| Compound | Theory | Remark | Threshold shift [V] |
|---|---|---|---|
| amorphous SiO2/HfO2 with an oxide layer of 50% Ac and 50% Tm | ML-r2SCAN | a learned potential made the glass; this method failed a lab check; the HfO2 is largely crystalline | -0.433 |
| stack with a mixed oxide of cesium (50%) and niobium (50%) between amorphous SiO2 and amorphous HfO2 | ML-r2SCAN | a learned potential made the glass; this method failed a lab check; the HfO2 is largely crystalline | -1.214 |
| amorphous SiO2/HfO2 with an oxide layer of 75% Na and 25% Y | ML-r2SCAN | a learned potential made the glass; this method failed a lab check; the HfO2 is largely crystalline | -1.359 |
| stack with a mixed oxide of uranium (50%) and zirconium (50%) between amorphous SiO2 and amorphous HfO2 | ML-r2SCAN | a learned potential made the glass; this method failed a lab check; the HfO2 is largely crystalline | -0.174 |
| SiO2/HfO2 (amorphous, oxide dipole layer with Po/Yb = 50/50, Po + Yb dose: 3.6×10¹⁴ atoms/cm²) | ML-r2SCAN | a learned potential made the glass; this method failed a lab check; the HfO2 is largely crystalline | -0.693 |
| amorphous SiO2/HfO2 with an oxide layer of 50% Ti and 50% Y | ML-r2SCAN | a learned potential made the glass; this method failed a lab check; the HfO2 is largely crystalline | -0.182 |
| amorphous SiO2/HfO2 with an oxide layer of 75% Rb and 25% V | ML-r2SCAN | a learned potential made the glass; this method failed a lab check; the HfO2 is largely crystalline | -1.610 |
| stack with a mixed oxide of aluminum (75%) and indium (25%) between amorphous SiO2 and amorphous HfO2 | ML-r2SCAN | a learned potential made the glass; this method failed a lab check; the HfO2 is largely crystalline | 0.093 |
| stack with a mixed oxide of scandium (75%) and strontium (25%) between amorphous SiO2 and amorphous HfO2 | ML-r2SCAN | a learned potential made the glass; this method failed a lab check; the HfO2 is largely crystalline | -0.453 |
| amorphous SiO2/HfO2 with an oxide layer of 50% Ce and 50% Ti | ML-r2SCAN | a learned potential made the glass; this method failed a lab check; the HfO2 is largely crystalline | -0.388 |
| stack with a mixed oxide of sodium (75%) and phosphorus (25%) between amorphous SiO2 and amorphous HfO2 | ML-r2SCAN | a learned potential made the glass; this method failed a lab check; the HfO2 is largely crystalline | -1.279 |
| stack with a mixed oxide of scandium (75%) and germanium (25%) between amorphous SiO2 and amorphous HfO2 | ML-r2SCAN | a learned potential made the glass; this method failed a lab check; the HfO2 is largely crystalline | -0.119 |